Formula  Symmetry  Theory  low-frequency dielectric constant
BaTe2F10  Pm  ML-r2SCAN and r2SCAN+rVV10  8
Cs2Rb4Ge2O7  Pmc21  ML-DFT (r2SCAN)  9
MnRaB2O5  P1  ML-r2SCAN+U and HSE06  9
CdCs4Te3  P213  ML-r2SCAN and r2SCAN+rVV10  8
MnVP3O12  P21/c  ML-r2SCAN+U and PBEsol+U  15
ZnNa6O4  P63mc  ML-DFT (r2SCAN)  8
Ga3YS6  P21/m  ML-r2SCAN and r2SCAN+rVV10  17
CoNaAsO4  Pnma  ML-r2SCAN+U and HSE06  8
BeSb2O4  P21/c  ML-r2SCAN and r2SCAN+rVV10  11
VSr4O6  R-3c  ML-r2SCAN+rVV10  21
ordered ZnGa2Se2.5S1.5  Cm  ML-r2SCAN+rVV10  10
C10H15Cl  P-1  ML-r2SCAN and r2SCAN+rVV10  3.6
Zn2Al2TiBa7PN11  P1  ML-DFT (r2SCAN)  20
ordered Sn0.75Ge0.25Se0.25S0.75  P21  ML-r2SCAN and r2SCAN+rVV10  24
Ge2TeO6  P31m  ML-DFT (r2SCAN)  17
Lu5O2NS4  P-1  ML-DFT (r2SCAN)  16